Surrogate-model predictions

We ran ML-r2SCAN+rVV10 on GeAsSe(001) with a TiSi(210) overlayer (remark: this method failed a lab check: work of separation) and found that its work of separation (WoS) is 0.92 J m-2.

When ZnO2H2(001) with a HfS3(001) overlayer is calculated with ML-r2SCAN+rVV10, the work of separation (WoS) is 0.25 J m-2.

We ran ML-r2SCAN+rVV10 on InI(111) with a ZrTe(10-10) overlayer (remark: this method failed a lab check: work of separation) and found that its work of separation (WoS) is 0.28 J m-2.

When P63mc CdS(0001)A on R-3 ZnGeO3(0001) is calculated with ML-r2SCAN+rVV10, the work of separation (WoS) is 0.63 J m-2.

When KBr(100) with a CaSb2O6(10-12) overlayer is calculated with ML-r2SCAN+rVV10, the work of separation (WoS) is 0.46 J m-2.

We ran ML-r2SCAN+rVV10 on AcH2(111) with a MoC(10-10) overlayer and found that its work of separation (WoS) is 2.82 J m-2.

When R-3m PtCoO2(01-12) on Cmc21 Ag2GeS3(010) is calculated with ML-r2SCAN+rVV10 (remark: this method failed a lab check: work of separation), the work of separation (WoS) is 1.36 J m-2.

We ran ML-r2SCAN+rVV10 on HfSiO4(100) with a ScGe(010) overlayer (remark: this method failed a lab check: work of separation) and found that its work of separation (WoS) is 1.01 J m-2.

When Pd5B2(100) with an Ir(111) overlayer is calculated with ML-r2SCAN+rVV10, the work of separation (WoS) is 3.89 J m-2.

When Sb2Se3(100) with a ZrIr3(100) overlayer is calculated with ML-r2SCAN+rVV10 (remark: this method failed a lab check: work of separation), the work of separation (WoS) is 3.15 J m-2.

We ran ML-r2SCAN+rVV10 on VH2(111) with an Ac(111) overlayer and found that its work of separation (WoS) is 1.87 J m-2.

We ran ML-r2SCAN+rVV10 on LiTl(100) with a HfSi(110) overlayer and found that its work of separation (WoS) is 1.43 J m-2.